# A fitted model's guesses for real and hypothetical materials (not calculations)

Within ML-r2SCAN with HSE06 band edges, YNi on an AlGaN₂(0001) substrate (remark: this method failed a lab check) is found to have an n-type barrier height of 1.0 eV.

Within ML-r2SCAN with HSE06 band edges, MoSi2 on Cd2SeTe(001) (remark: this method failed a lab check) is found to have an n-type barrier height of 0.1 eV.

RhGa on an α-Ga₂O₃(0001) substrate was studied in ML-r2SCAN with HSE06 band edges (remark: this method failed a lab check), where its n-type barrier height equals 1.1 eV.

Within ML-r2SCAN with HSE06 band edges, Mo₈P₅ on a c-BN(110) substrate (remark: this method failed a lab check) is found to have an n-type barrier height of 3.0 eV.

La₃Sn₇ on a GaAs(100) substrate was studied in ML-r2SCAN with HSE06 band edges (remark: this method failed a lab check), where its n-type barrier height equals 0.4 eV.

Within ML-r2SCAN with HSE06 band edges, Mg₂Au on a Si(111) substrate, with Ge segregated at the interface (remark: this method failed a lab check) is found to have an n-type barrier height of 0.6 eV.

Within ML-r2SCAN with HSE06 band edges, CuAl on InGaP2(001) (remark: this method failed a lab check) is found to have an n-type barrier height of 0.8 eV.

Within ML-r2SCAN with HSE06 band edges, YIr₂ on a SiGe(100) substrate (remark: this method failed a lab check) is found to have an n-type barrier height of 0.6 eV.

Within ML-r2SCAN with HSE06 band edges, Hf₃Si₂ on a c-BN(110) substrate (remark: this method failed a lab check) is found to have an n-type barrier height of 3.1 eV.

Within ML-r2SCAN with HSE06 band edges, HfCo on a Si(110) substrate (remark: this method failed a lab check) is found to have an n-type barrier height of 0.4 eV.

Fe3Si on α-Ga2O3(0001) was studied in ML-r2SCAN with HSE06 band edges (remark: this method failed a lab check), where its n-type barrier height equals 0.7 eV.

Within ML-r2SCAN with HSE06 band edges, ZrOs2 on GaN(000-1) (remark: this method failed a lab check) is found to have an n-type barrier height of 0.7 eV.

Within ML-r2SCAN with HSE06 band edges, Ti₂Pd₃ on a ZnTe(110) substrate (remark: this method failed a lab check) is found to have an n-type barrier height of 1.0 eV.

ZrRu on a CdSe(0001) substrate was studied in ML-r2SCAN with HSE06 band edges (remark: this method failed a lab check), where its n-type barrier height equals -0.5 eV.

Within ML-r2SCAN with HSE06 band edges, TiCu on a ZnO(0001̄) substrate (remark: this method failed a lab check) is found to have an n-type barrier height of 0.0 eV.

Nb₃In on a Si(110) substrate was studied in ML-r2SCAN with HSE06 band edges (remark: this method failed a lab check), where its n-type barrier height equals 0.3 eV.

Bi on an AlN(0001) substrate was studied in ML-r2SCAN with HSE06 band edges (remark: this method failed a lab check), where its n-type barrier height equals 2.0 eV.

Within ML-r2SCAN with HSE06 band edges, RhPb₂ on a Si(100) substrate, with P segregated at the interface (remark: this method failed a lab check) is found to have an n-type barrier height of 0.5 eV.

RhBi on an AlGaN₂(0001̄) substrate was studied in ML-r2SCAN with HSE06 band edges (remark: this method failed a lab check), where its n-type barrier height equals 2.9 eV.

Ni2In3 on Cd2SeTe(001) was studied in ML-r2SCAN with HSE06 band edges (remark: this method failed a lab check), where its n-type barrier height equals 0.0 eV.

SrVO₃ on a Si(110) substrate, with Bi segregated at the interface was studied in ML-r2SCAN with HSE06 band edges (remark: this method failed a lab check), where its n-type barrier height equals 0.3 eV.

ErPt₃ on a GaN(0001̄) substrate was studied in ML-r2SCAN with HSE06 band edges (remark: this method failed a lab check; 4f levels left out), where its n-type barrier height equals 1.5 eV.

AuGa2 on c-BN(110) was studied in ML-r2SCAN with HSE06 band edges (remark: this method failed a lab check), where its n-type barrier height equals 2.3 eV.

Within ML-r2SCAN with HSE06 band edges, IrSn₂ on a Si(110) substrate (remark: this method failed a lab check) is found to have an n-type barrier height of 0.7 eV.

LaS on 6H-SiC(0001) was studied in ML-r2SCAN with HSE06 band edges (remark: this method failed a lab check), where its n-type barrier height equals 0.7 eV.

Within ML-r2SCAN with HSE06 band edges, Ti₂AlC on an AlGaN₂(101̄0) substrate (remark: this method failed a lab check) is found to have an n-type barrier height of 1.6 eV.

Within ML-r2SCAN with HSE06 band edges, NiB on a GaN(0001̄) substrate (remark: this method failed a lab check) is found to have an n-type barrier height of 0.5 eV.

Within ML-r2SCAN with HSE06 band edges, ScRe2 on β-Ga2O3(001) (remark: this method failed a lab check) is found to have an n-type barrier height of 0.0 eV.

V₂C on a β-Ga₂O₃(001) substrate was studied in ML-r2SCAN with HSE06 band edges (remark: this method failed a lab check), where its n-type barrier height equals 0.1 eV.

TaB2 on Si(111), with segregated Be was studied in ML-r2SCAN with HSE06 band edges (remark: this method failed a lab check), where its n-type barrier height equals 0.5 eV.

Ag₃Sn on a GaN(101̄0) substrate was studied in ML-r2SCAN with HSE06 band edges (remark: this method failed a lab check), where its n-type barrier height equals 1.2 eV.

MgAg on an O-terminated diamond(100) substrate was studied in ML-r2SCAN with HSE06 band edges (remark: this method failed a lab check), where its n-type barrier height equals 4.0 eV.